Surrogate-model predictions

With ML-estimated r2SCAN+rVV10, we obtain for the MoO₃(100)–Pd(001) interface (remark: this method failed a lab check: a work of adhesion's change between two substrates) a work of interfacial separation per unit area of 0.98 J m⁻².

Calculations on hexagonal Zr₂InN(0001)/orthorhombic BaMgF₄(010) with ML-estimated r2SCAN+rVV10 (remark: this method failed a lab check: work of separation) yield an interface separation energy of 0.48 J m⁻².